Values estimated by a neural network for real and hypothetical materials.

We ran ML-r²SCAN on AlZrSi (Cmcm, #63) and found that its reflectivity for light of wavelength 450 nm is 52.2 %. When Sr2TbIn3Sn4 (P-4m2, no. 115) is calculated with ML-r²SCAN, the reflectivity for light of wavelength 450 nm is 57.9 %. We ran ML-r²SCAN on Al$_8$AsSe$_4$S$_3$ (R$\bar{3}$m, #166) and found that its reflectivity for light of wavelength 450 nm is 23.3 %. When Mg$_2$Be$_9$Sn (P4/mmm, #123) is calculated with ML-r²SCAN, the reflectivity for light of wavelength 450 nm is 62.6 %. We ran ML-r²SCAN on PdCo$_5$ (Cmmm, #65) and found that its reflectivity for light of wavelength 450 nm is 61.3 %. When TiPt7Si2 (I4/mmm) is calculated with ML-r²SCAN, the reflectivity for light of wavelength 450 nm is 59.5 %. When MgCr3Te6 (P-31m) is calculated with ML-r²SCAN, the reflectivity for light of wavelength 450 nm is 39.6 %. We ran ML-r²SCAN on CeNb4AlGaC4 (P-6m2) and found that its reflectivity for light of wavelength 450 nm is 48.0 %. We ran ML-r²SCAN on La2Mg4AlSn3 (P-4m2) and found that its reflectivity for light of wavelength 450 nm is 55.3 %. We ran ML-r²SCAN on LaAgBi$_2$ (Cmcm, #63) and found that its reflectivity for light of wavelength 450 nm is 51.5 %. We ran ML-r²SCAN on Pd$_3$Cu$_4$Ag$_2$ (C2/m, #12) and found that its reflectivity for light of wavelength 450 nm is 54.6 %. When La$_3$IrSn$_3$ (C2/m, #12) is calculated with ML-r²SCAN, the reflectivity for light of wavelength 450 nm is 44.2 %.